Machine-learning estimates, not calculations

Crystal	Space group	Case	Method	Remark	Result
wurtzite GaN	-	F on N's site next to interstitial Li	ML-HSE06	-	binding energy (positive if they attract) (between neutral defects) 0.44 eV
rutile SnO2	P42/mnm	Ca_Sn-Ta_Sn complex	ML-predicted HSE06	-	binding energy (positive if they attract) (Ca_Sn(-1) + Ta_Sn(+1) → Ca_Sn–Ta_Sn(0)) 0.99 eV
zinc-blende GaP	-	Re_Ga-V_P complex	surrogate HSE06	shallow levels aren't counted	location of ε(+1/0) above the valence band edge 0.82 eV
rutile GeO2	-	complex of a Mg_Ge substitution and interstitial N	ML-HSE06	-	stabilization energy of the pair in Mg_Ge(-2) + N_i(0) → Mg_Ge–N_i(-2) 0.37 eV
hexagonal La2O3	-	sulfur at an oxygen site paired with an extra, interstitial beryllium atom	surrogate HSE06	-	binding energy (positive if they attract) (S_O(0) + Be_i(0) → S_O–Be_i(0)) 0.35 eV
monoclinic HfO2	-	Ta atom occupying a Hf site paired with a Be_i interstitial	ML-HSE06	shallow levels aren't counted	+3/+1 level relative to the VBM 3.97 eV
Si3N4	-	As_i^0, β-phase	surrogate HSE06	-	diffusion barrier 0.27 eV
wurtzite ZnO	-	1NN complex of one Li atom in an interstitial position with the K_i defect	ML-HSE06	-	association energy for K_i(+1) + Li_i(+1) → K_i–Li_i(+2) -0.33 eV
diamond cubic Si	Fd-3m	nearest-neighbour pair of B at a site normally held by Si and the Be_i defect	estimated HSE06	-	binding energy (positive if they attract) (B_Si(-1) + Be_i(+1) → B_Si–Be_i(0)) 0.71 eV
4H-SiC	-	Be at a C site next to Ge on the Si site	ML-estimated HSE06	-	neutral-state association energy 0.45 eV
α-quartz SiO2	-	Ca_Si-Cd_Si complex	estimated HSE06	-	binding energy evaluated at the conduction band's bottom -2.26 eV
β-Ga2O3	-	single Ti atom replacing Ga immediately neighbouring the Y-on-Ga substitution	ML-predicted HSE06	-	binding energy (positive if they attract) (Fermi level at the conduction band's bottom) 0.04 eV
baddeleyite (ZrO2)	-	Mn occupying one Zr site adjacent to Si on the Zr sublattice	surrogate HSE06	shallow levels aren't counted	+2/+1 ionization level above the VBM 0.68 eV
zinc-blende ZnSe	-	Ba at a site normally held by Zn directly beside the Ti-on-Zn substitution	ML-predicted HSE06	-	pair binding energy for a Fermi level at the conduction band's bottom 0.12 eV
θ-Al2O3	-	N_O-Cl_i pair	surrogate HSE06	-	binding energy of the +3 complex 0.3 eV
tetragonal SrTiO3	-	Fe_Ti-Ge_Ti complex	ML-HSE06	shallow levels aren't counted	ε(-1/-2) − E_V 3.14 eV